formula & symmetry & case & method & remark & result \\
\hline
P4₂/mnm MoO₂(101) on Pa-3 PtAs₂(110) & - & - & ML-r2SCAN+rVV10 & this method failed a lab check & W_sep 1.4 J/m^2 \\
CsRbCdIn₂P₄Pb₃ & P-1 & - & ML-HSE06 & - & electronic dielectric constant 10 \\
InCu₄Ni₄SbAs & Immm & - & ML-r²SCAN & - & plasma frequency 4.6 eV \\
a-Al₂O₃ covered by GaMn, interfacial oxygen 4.5 nm⁻² & - & - & ML-r²SCAN & a learned potential made the glass & unrelaxed Wad 1.9 J/m^2 \\
Ti₆NbCo₅ & Cmmm & (010) facet & ML-r²SCAN & - & E_vac − EF 4.2 eV \\
TeSe & P1 & iodine on the selenium site & ML-r2SCAN+rVV10 with HSE06 band edges & further charges may be stable & charge-state transition level (0/-1) referenced to the VBM 0.8 eV \\
Re(0001)–scheelite-structured HfGeO₄(112) interface & - & - & ML-r2SCAN+rVV10 & this method failed a lab check & W_sep 2.2 J/m^2 \\
glassy Ag₆₇Se₃₃ & - & - & ML-r2SCAN+rVV10 & a learned potential made the glass & formation energy relative to the pure elements 0.0 eV per atom \\